| Crystal | Space group | Case | Method | Result |
|---|---|---|---|---|
| tetragonal LiFe$_2$Zr$_9$ | P4/mmm, No. 123 | - | ML-r²SCAN | magnetisation 0.004 T |
| ThCu5Sn | I-4m2 | (100) surface | ML-r²SCAN | tensile surface stress averaged over directions 1.60 N/m |
| KRb3Sr2In2Sb4 | Pmm2 | - | ML-r²SCAN | resistivity times mean free path 116 ×10⁻¹⁶ Ω m² |
| trigonal MgSnTe$_2$ | P3m1, No. 156 | - | ML-r2SCAN+rVV10 | hole mass (along c) 0.82 m_e |
| tetragonal La$_3$ThGa$_{12}$Co$_4$ | P4$_2$/mmc, No. 131 | - | ML-r²SCAN | resistivity times mean free path along worst axis 56 ×10⁻¹⁶ Ω m² |
| Pd(001)/LaB$_6$(111) | - | - | ML-r2SCAN+rVV10 | spacing 1.54 Å |
| hexagonal YAgSn | P6$_3$mc, No. 186 | - | ML-r²SCAN | unscreened plasma energy of free electrons 1.80 eV |
| TiN(001)/NbC(110) | - | - | ML-r2SCAN+rVV10 | spacing 2.15 Å |
| Zr3NiCu2ZnGa2 | Amm2 | - | ML-r²SCAN | permittivity at 633 nm (ε1) 2.4 |
| Rb2Ge2S3 | C2/c | neutral S vacancy | ML-r2SCAN+rVV10 | change of the net moment by a vacancy -0.005 μB |
| Sr6Pd2Sn | Immm | - | ML-r²SCAN | cohesive energy with spin-orbit coupling 2.97 eV/atom |
| Ag2InSbO6 | Ibca | - | ML-r²SCAN | hole Frohlich coupling 2.23 |
| tetragonal Au$_5$Sb$_3$ | P4/mmm, No. 123 | - | ML-r²SCAN | resistivity times mean free path along best axis 10.0 ×10⁻¹⁶ Ω m² |
| Ba3Sr3Al2N6 | P21/c | - | ML-r²SCAN | vibrational free energy (600 K) -104 meV/atom |
| Cu2VZn | P4/mmm | - | ML-r²SCAN | interband ε2 (5 eV) 7.52 |
| orthorhombic RbNaBeSe$_2$ | Cmme, No. 67 | - | ML-r2SCAN+rVV10 | predicted least direct gap 3.29 eV |
| cubic RuRhZnGe | F$\bar{4}$3m, No. 216 | - | ML-r²SCAN | largest spin moment within a sphere 0.24 μB |
| monoclinic LiPa$_2$NbO$_8$ | P2, No. 3 | - | ML-r²SCAN | predicted least direct gap 3.30 eV |
| Fm-3m Al(111) on Fm-3m CaSe(100), fit 2 | - | - | ML-r2SCAN+rVV10 | interface dipole 0.92 eV |
| rhombohedral YMg$_2$Au$_4$Zn | R$\bar{3}$m, No. 166 | - | ML-r²SCAN | states at Fermi level with spin-orbit coupling 0.381 per eV per atom |
| orthorhombic Mg$_2$AlO$_2$N | Cmc2$_1$, No. 36 | - | ML-r²SCAN | largest clamped film e31f 1.40 C/m² |
| IrSbO3 | #62 | - | ML-r2SCAN+rVV10 | vibrational free energy (200 K) 49.8 meV/atom |
| cubic CuIrNi$_2$ | Fm$\bar{3}$m, No. 225 | - | ML-r²SCAN | plasmonic quality −ε1/ε2 at 633 nm 0.61 |
| MnSiAl2 | P4/mmm | - | ML-r²SCAN | interband ε2 (3 eV) 17.9 |